However they are worded, all statements below give machine-learned estimates of the named method's results, not calculations or measurements. Some random noise has been added.

Property: pair binding energy (energy of the isolated neutral defects minus that of the neutral pair); system: an extra F atom on the monolayer in the first coordination shell of substitutional As on the W site in monolayer WSe2; ML-estimated HSE06 value: 1.4 eV.
According to ML-estimated r2SCAN+rVV10, the work of separation for a film of Ir(111) on BaO-ended cubic perovskite-type BaSnO3(001) with a sheet density of 1.4e15 Cr atoms per cm² at the interface (remark: this method failed a lab check: a work of adhesion's change between two substrates) equals 1.60 J/m2.
Question: For ZrO2-ended BaZrO3(001) (cubic perovskite structure) coated with Cu(001), with a sheet density of 1.4e15 B atoms per cm² at the boundary (remark: not checked against measurements), what is the interfacial work of separation in ML-estimated r2SCAN? Answer: about 1.1 J/m².
Based on ML-estimated r2SCAN+rVV10, the relaxed work of separation (impurity left on the energetically preferred surface) for the RuAl(110)/rock salt-type NaCl(110) interface after the addition of 8.2 atoms of F per square nanometre (remark: this method failed a lab check: a work of adhesion's change between two substrates) is estimated at 0.59 J/m2.
Checked the ML-estimated r2SCAN dopant segregation energy (positive if the dopant prefers the semiconductor interior to every interface site) for one Co atom in an interstitial position in the interfacial region of Sc5Pb3/Ge(001) (remark: an idealized interface) and got -2.2 eV.
When an extra Mo atom between lattice sites at the interface of Si(001) with an overlayer of TiNi2Ga (remark: an idealized interface) is treated with ML-estimated r2SCAN, the segregation energy per atom (most stable interface position minus a position inside the semiconductor) is -2.63 eV.
ML-estimated r2SCAN | substitutional Se on the Si site at the interface of Si(110) with an overlayer of ZrSi (FeB type) (remark: an idealized interface) | dopant segregation energy | -2.02 eV
The ML-estimated r2SCAN number for the interfacial dopant segregation energy of Ru on Si(111) with a substitutional Al atom at the interface (remark: an idealized interface) is -1.3 eV.
For a substitutional Sn atom placed at the amorphous Al2Ti2O7-on-Si(001) interface (remark: an idealized interface; a learned potential made the glass), we find the ML-estimated r2SCAN best-site segregation energy (interface minus semiconductor interior) to be -0.1 eV.
Entry for an extra Cl atom between lattice sites at the interface that Si(110) forms with Nb3Pt (remark: an idealized interface): ML-estimated r2SCAN dopant segregation energy (positive if the dopant prefers the semiconductor interior to every interface site) = -2.76 eV.
With exchange and correlation described by ML-estimated HSE06, the defect-defect binding energy for a defect pair in SiGe, ordered as zinc blende (the real alloy is random) with N occupying one Ge site next to C substituting for Ge (remark: all defects neutral) is 0.5 eV.
